Neural-network predictions (not first-principles results):

* Ba2NaYSb4O14 in P21/c: ML-r2SCAN (remark: without LO-TO splitting) highest zone-center phonon 776 cm-1
* scandium tantalate in P-421m: ML-r2SCAN (remark: without LO-TO splitting) highest zone-center phonon 850 cm-1
* BaAgAuPbSe4 in C2: ML-r2SCAN+rVV10 (remark: without LO-TO splitting) highest zone-center phonon 211 cm-1
* Ag2Ir3O9 in I23: ML-r2SCAN (remark: without LO-TO splitting) highest zone-center phonon 681 cm-1
* Li2Mg2HfO5 in C2/m: ML-r2SCANh (remark: without LO-TO splitting) highest zone-center phonon 694 cm-1
* Mg3Bi2TeO9 in P-3c1: ML-r2SCAN (remark: without LO-TO splitting) highest zone-center phonon 709 cm-1
* BaCuSb in P63/mmc: ML-r2SCAN+rVV10 (remark: without LO-TO splitting) highest zone-center phonon 163 cm-1
* K3Cd(CO3)(VO4) in P21: ML-r2SCAN+U (remark: without LO-TO splitting) highest zone-center phonon 1462 cm-1
* Ba2S2O7 in P-1: ML-r2SCAN+U (remark: without LO-TO splitting) highest zone-center phonon 1140 cm-1
* NaLaSnO4 in P4/nmm: ML-r2SCAN (remark: without LO-TO splitting) highest zone-center phonon 742 cm-1
* NRb4BePO4 in Pna21: ML-r2SCAN (remark: without LO-TO splitting) highest zone-center phonon 1245 cm-1
* LiAg7Hf4(PO4)8 in P1: ML-r2SCAN (remark: without LO-TO splitting) highest zone-center phonon 1177 cm-1
* ZnTl2SiP4 in I-42m: ML-r2SCAN (remark: without LO-TO splitting) highest zone-center phonon 460 cm-1
* SrCuTeF in P4/nmm: ML-r2SCAN (remark: without LO-TO splitting) highest zone-center phonon 265 cm-1
* lanthanum titanium trioxide in P-1: ML-r2SCAN+U (remark: without LO-TO splitting) highest zone-center phonon 654 cm-1
* AlCd3N3 in P63/mmc: ML-r2SCAN (remark: without LO-TO splitting) highest zone-center phonon 783 cm-1